Machine-learning estimates (not simulated directly)

compound, symmetry, theory, remark, estimated band gap [eV]
WBaMg₂O₆, #225, ML-DFT-HSE06, -, 4.11
Ba₃B₂N₄, #221, ML-HSE06 with spin-orbit coupling, -, 2.96
BaMgTeSe, #160, ML-DD-RSH-CAM with spin-orbit coupling, -, 2.64
CdZnIn4Se4S4, Pm, ML-G0W0 with spin-orbit coupling, -, 1.93
Nb2O4F, P21/c, ML-DFT-HSE06, -, 0.92
ZnCdSi₂P₄, #18, ML-DFT-HSE06, -, 2.03
Np₄Hf₄Ra₇BaO₂₄, #225, ML-DFT-HSE06, -, 3.13
C2TiO4, P21, ML-DFT-HSE06, -, 2.59
GaEr₅S₄, #87, ML-DFT-HSE06, 4f levels left out, 0.00
β-RbMnCl₃·2H₂O, -, ML-DFT-HSE06, -, 5.33
K3NaAg2As2, R-3, ML-DFT-HSE06, -, 1.70
Rh2Ga4O9, P-3c1, ML-DFT-HSE06, -, 3.55